Values estimated by a neural network for known or invented materials (not simulated directly).

An isolated Nb solute atom in Cr [Im-3m] was studied in ML-r2SCAN, where its enthalpy of solution from the pure element equals 0.77 eV.
Within ML-HSE06, a vacant Y site in S₃ScY [Pnma] (remark: further charges may be stable) is found to have an acceptor ionization energy (0/−1) of 0.61 eV.
the KTaO₃/Sr₀.₅Pb₀.₅SnO₃ interface, strained to GdScO₃ (001) was studied in an ML model of a dielectric-dependent hybrid+SOC (remark: this method failed a lab check), where its ΔEv (KTaO₃ relative to Sr₀.₅Pb₀.₅SnO₃) equals -0.68 eV.
Within ML-r2SCAN with HSE06 band edges, a Pd₃Pb/AlGaN₂(000-1) Schottky junction (remark: this method failed a lab check) is found to have a Schottky barrier height for electrons of 2.91 eV.
The (010) face of CoF₄Tl [Cmmm] (from the bulk band edges) was studied in ML-r2SCAN+U, where its ionization energy equals 6.39 eV.
β-Al1.25Ga0.75O3/β-Al1.25In0.25Ga0.5O3 on β-Al0.5In0.5GaO3(001) was studied in an ML model of a dielectric-dependent hybrid+SOC (remark: this method failed a lab check), where its ΔEc (β-Al₁.₂₅In₀.₂₅Ga₀.₅O₃ relative to β-Al₁.₂₅Ga₀.₇₅O₃) equals -0.37 eV.
Within ML-r2SCAN+rVV10, γ′-Cu₃Al(100)/hexagonal Si₃N₄(0001) (remark: this method failed a lab check) is found to have a W_sep of 2.46 J m-2.
Within ML-r2SCAN with HSE06's shift, amorphous AlZrHfLaON (17.7 at.% Al, 10.5 at.% Zr, 6 at.% Hf, 3.4 at.% La, 58.1 at.% O and 4.4 at.% N) (remark: a learned potential made the glass; this method failed a lab check) is found to have a predicted Tauc bandgap Eg of 4.66 eV.